Predictions of a model fitted to DFT

ML-r2SCAN predicts that ErRhB4 [Pbam] has a bulk elastic modulus of 226 GPa.
ML-r2SCAN predicts that the (111) surface of orthorhombic La2Ni9In [Cmmm] has a surface energy σ of 1.68 J m-2.
ML-HSE06 with spin–orbit coupling gives the Zn0.625Cd0.375Se/cadmium selenide heterojunction, strained to GaSb (110) (remark: this method failed a lab check) a conduction-band edge of CdSe above that of Zn0.625Cd0.375Se of -0.08 eV.
ML-HSE06+D3 predicts that BeCd4Te5 [P3] has an estimated bandgap of 1.91 eV.
ML-r²SCAN+rVV10 with HSE06 band edges gives a P4_2/mnm ruthenium dioxide (101)/Pnma dicalcium silicide (001) Schottky contact (remark: this method failed a lab check) an electron barrier height of 0.65 eV.
ML-r2SCAN gives the (210) surface of cubic ScTiZn2 [Fm-3m] a surface energy σ of 1.79 J m-2.
ML-HSE06 predicts that the (310) surface of HgGa2Te4 [I-4] (from the bulk band edges) has a VBM depth below vacuum of 5.66 eV.
an ML model of a learned potential predicts that a-Ge41Sb11Se48 has a density of 4.81 g/cc.